| formula | symmetry | theory | effective hole mass [mₑ] |
|---|---|---|---|
| C5H4N2O7Te | P2_1/c, monoclinic | ML-r²SCAN+rVV10 | 5 |
| Cs2NaAlO3 | Cmme | ML-r²SCAN+U | 6 |
| HgCd3Se4 | Pmn2_1, orthorhombic | ML-r²SCAN+rVV10 | 0.9 |
| Au5Ta3MgRb6S14 | P1, triclinic | ML-r²SCAN+rVV10 | 1.9 |